formula  symmetry  system  method  EA [eV]
ScP3S6  P21/m  (100) surface, from the bulk band edges  ML-r2SCAN+rVV10  4.49
CaPd3O8  C2/m, no. 12  (001) slab, from the bulk band edges  ML-r2SCAN+U  5.24
LaFe(PO4)2  P-3m1, no. 164  (10-10) slab, from the bulk band edges  ML-HSE06  5.29
K3PS4  P-42_1c, no. 114  (001) slab, from the bulk band edges  ML-HSE06  1.32
BiRuPO6  P-31c, no. 163  (0001) slab, from the bulk band edges  ML-r2SCAN  3.53
Cu2Fe2TeSe3  C2, no. 5  (201) slab, from the bulk band edges  ML-r2SCAN  5.00
Ca3ZnCu4Pt4O16  I222, no. 23  (101) slab, from the bulk band edges  ML-HSE06  3.18
Al7BN8  Cm  (001) surface, from the bulk band edges  ML-r2SCAN  1.79
CaBeO2  I-42d, no. 122  (101) slab, from the bulk band edges  ML-r2SCAN  -0.27
Y2O(CN2)2  C2/c, no. 15  (100) slab, from the bulk band edges  ML-HSE06  2.07
Cu2ZnInS4  I-4  (102) surface, from the bulk band edges  ML-HSE06  4.88
SrClF  C2/m, no. 12  (112) slab, from the bulk band edges  ML-HSE06  0.76
NiSb4O11  P21/c  (010) surface, from the bulk band edges  ML-r2SCAN+U  6.62
Ba3Mn2O8  R-3m, no. 166  (0001) slab, from the bulk band edges  ML-HSE06  0.95
Ga2NP  P-4m2, no. 115  (001) slab, from the bulk band edges  ML-HSE06  3.49
Sr3NiPtO6  R-3c, no. 167  (01-12) slab, from the bulk band edges  ML-r2SCAN  1.51